Machine-learning estimates, not calculations

| crystal | symmetry | system | theory | remark | result |
|---|---|---|---|---|---|
| wurtzite GaN | P63mc | complex of fluorine replacing a nitrogen atom and interstitial lithium | estimated HSE06 | shallow levels aren't counted | ε(+3/+1) above the valence band maximum 1.96 eV |
| polar orthorhombic HfO2 | - | +3 state of I_O–V_O pair | surrogate r2SCAN | - | migration barrier 2.22 eV |
| GaSb | F-43m | vanadium migration by the interstitial mechanism, zinc-blende, charge +3 | ML-estimated r2SCAN | - | migration barrier 1.17 eV |
| diamond cubic Si | Fd-3m | P on Si's site next to interstitial Si | ML-estimated HSE06 | - | binding energy when E_F lies at mid-gap 0.49 eV |
| zinc-blende SiGe | F-43m | sodium atom at an interstitial site beside carbon on the silicon site, an ordered alloy | estimated HSE06 | - | binding energy (positive if they attract) (C_Si(0) + Na_i(+1) → C_Si–Na_i(+1)) -0.07 eV |
| wurtzite BeO | - | substitutional Zr on the Be sublattice diffusing with a Be vacancy carrying total charge 0 | surrogate HSE06 | - | hopping barrier for long-range diffusion 2.95 eV |
| germanium | - | nearest-neighbor pair of an extra, interstitial Na atom and a C atom at an interstitial site | surrogate HSE06 | - | neutral binding energy 0.93 eV |
| wurtzite ZnO | - | N_i in the -3 charge state | estimated HSE06 | - | rate-limiting migration barrier 1.81 eV |
| α-quartz SiO2 | - | Sn at a Si site beside Ba substituting for Si | ML-predicted HSE06 | shallow levels aren't counted | transition level below conduction band (+2/+1) 7.29 eV |
| 4H-SiC | P6_3mc, #186 | complex of F replacing C and vanadium replacing C | ML-estimated HSE06 | shallow levels aren't counted | ε(4+/2+) − Ev 0.36 eV |
| beta-Ga2O3 | C2/m | I occupying one O site in the first coordination shell of interstitial Li | ML-predicted HSE06 | - | binding energy of the complex formed via I_O(+1) + Li_i(+1) → I_O–Li_i(+2) -0.24 eV |
| sapphire (Al2O3) | - | substitutional Be on the Al site as a nearest neighbour of substitutional Ti on the Al site | surrogate HSE06 | - | binding energy (positive if they attract) (Be_Al(-1) + Ti_Al(0) → Be_Al–Ti_Al(-1)) 0.21 eV |
| bixbyite Y2O3 | - | chlorine atom occupying an oxygen site paired with a V_O vacancy | surrogate HSE06 | shallow levels aren't counted | E(+1/0) − E_VBM 4.95 eV |
| C | Fd-3m | Cl_C-F_i pair | ML-predicted HSE06 | - | neutral-state association energy 6.22 eV |
| baddeleyite (ZrO2) | - | Cd_Zr-Sc_Zr pair | ML-HSE06 | shallow levels aren't counted | transition level for -1/-3 relative to the VBM 1.52 eV |
| beta-Si3N4 | P63/m | complex of substitutional Ge on the Si sublattice and a K atom at an interstitial site | ML-estimated HSE06 | shallow levels aren't counted | thermodynamic -1/-3 level above the valence band 5.77 eV |
| HfSiO4 | I41/amd | C-on-Si substitution with a single F interstitial as its nearest neighbour | surrogate HSE06 | - | binding energy of the +2 complex 0.73 eV |
| aluminium nitride (AlN) | - | interstitial vanadium atom paired with a substitutional S impurity at the N site | surrogate HSE06 | shallow levels aren't counted | transition level above valence band (0/-1) 5.56 eV |
| In0.5Ga0.5As, with In and Ga in alternate (001) planes (the real alloy is mostly random) | - | Cd on In's site next to O on As's site | ML-HSE06 | - | binding energy associated with Cd_In(-1) + O_As(+1) → Cd_In–O_As(0) 0.63 eV |
| Hf0.5Zr0.5O2 in hafnia's polar orthorhombic form, with Hf and Zr in alternate (001) planes | - | Au_int, q = +1 | ML-predicted r2SCAN | - | rate-limiting migration barrier 1.3 eV |
| SnO2 | P42/mnm | +2 state of the W interstitial, rutile | surrogate r2SCAN | - | long-range migration barrier 1.61 eV |
| zinc-blende GaAs | - | nearest-neighbour pair of Ge on the Ga sublattice and Cu on the Ga sublattice | surrogate HSE06 | - | defect-pair binding energy for Cu_Ga(-2) + Ge_Ga(+1) → Cu_Ga–Ge_Ga(-1) 0.58 eV |
| hexagonal La2O3 | P-3m1 | Be_La-Mn_i pair | ML-estimated HSE06 | - | binding energy (positive if they attract) (Be_La(-1) + Mn_i(0) → Be_La–Mn_i(-1)) 1.04 eV |
| crystalline InGaZnO4, with Ga and Zn ordered in rows | - | Se on O's site next to a vacancy of Zn | ML-estimated HSE06 | - | binding energy of the complex formed via Se_O(+1) + v_Zn(+1) → Se_O–v_Zn(+2) 4.02 eV |